Formula  Symmetry  Theory  Static dielectric constant
monoclinic NaMo₂(PO₄)₃  C2, no. 5  ML-r2SCAN+U and HSE06  9.1
rhombohedral Ba₆SrZr(BO₃)₆  R3̄, no. 148  ML-r2SCAN  12.4